Surrogate-model predictions

Within ML-HSE06, a single W vacancy paired with the Zr-on-W substitution at nearest-neighbour distance in 2H-WS2 (remark: shallow levels aren't counted) is found to have a charge transition level (-2/-3) below the conduction band minimum of 0.22 eV.
Within ML-HSE06, the nearest-neighbour pair of the O_i defect and As at a site normally held by N in h-BN (P63/mmc) (remark: shallow levels aren't counted) is found to have a transition level below conduction band (-1/-2) of 1.21 eV.
The 1NN complex of Sc occupying one Al site with an extra Na atom between lattice sites in alpha-Al2O3 (R-3c) was studied in ML-HSE06 (remark: shallow levels aren't counted), where its transition level below conduction band (+1/-1) equals 1.09 eV.
A complex of fluorine at a tellurium site and interstitial carbon in zinc-blende CdTe (F-43m) was studied in ML-HSE06 (remark: shallow levels aren't counted), where its E_C − ε(+1/-1) equals 0.17 eV.